{"compound": "Al₂MgSe₄", "space_group": "I-4", "method": "ML-r2SCAN", "hole mass [m_e]": 2.15}
{"compound": "Al₂CuGa₅", "space_group": "Cmmm", "method": "ML-r2SCAN", "plasma frequency [eV]": 9.04}
{"compound": "Ba₄Ca₂GaSn", "space_group": "P-3m1", "system": "migration of the barium vacancy, path: the easiest", "method": "ML-r²SCAN on a learned potential's paths", "migration barrier [eV]": 0.47}
{"compound": "BaGe₈Sr₃", "space_group": "R32", "system": "(01-12) slab", "method": "ML-r2SCAN", "surface energy [J/m²]": 0.62}
{"compound": "Pnnm RuP2(010) on I-42d CuGaS2(101)", "method": "ML-r²SCAN+rVV10", "remark": "this method failed a lab check", "work of separation [J/m²]": 0.95}
{"compound": "Tb2O2(CN2)", "space_group": "P-3m1", "system": "(01-11) surface", "method": "ML-r2SCAN", "remark": "4f levels left out", "ionization potential [eV]": 5.54}
{"compound": "LuNiSb", "space_group": "F-43m", "method": "ML-r2SCAN", "electronic permittivity by r2SCAN": 17.0}
{"compound": "Y9Lu2Ga9Au6", "space_group": "P3m1", "method": "ML-r2SCAN", "plasma frequency [eV]": 1.85}
{"compound": "Ba₂MnSb₄Ti₃", "space_group": "Pm", "method": "ML-r2SCAN", "estimated band gap [eV]": 0.00}
{"compound": "ClPrS", "space_group": "P4/nmm", "method": "ML-GW (G₀W₀@r²SCAN)", "remark": "4f levels left out", "estimated band gap [eV]": 3.16}
{"compound": "CuGa₃O₅", "space_group": "P2₁/m", "method": "ML-r²SCAN+U", "mean electron mass [electron masses]": 0.38}
{"compound": "Nb₅Si₃ on top of InAlP₂(001)", "method": "ML-r2SCAN", "interface energy [J/m²]": 0.74}
{"compound": "SiO₂–MgO–SrO glass (65 mol% SiO₂, 26 mol% MgO, 9 mol% SrO)", "method": "ML-r²SCAN+rVV10", "remark": "a learned potential made the glass", "formation energy [eV/atom]": -3.02}
{"compound": "MgO–Al₂O₃–In₂O₃ glass (87 mol% MgO, 7.3 mol% Al₂O₃, 5.6 mol% In₂O₃)", "method": "ML-r²SCAN+rVV10", "remark": "a learned potential made the glass", "formation energy [eV/atom]": -2.76}
{"compound": "Cs₂Pd₂Zn", "space_group": "R-3m", "system": "(0001) slab", "method": "ML-RPBE", "adsorption energy of S by RPBE [eV]": -1.23}
{"compound": "Ge₂₀Si₁₂Sb₂₉S₃₉ glass (at.%)", "method": "an ML model of a learned potential", "density [g/cm³]": 3.80}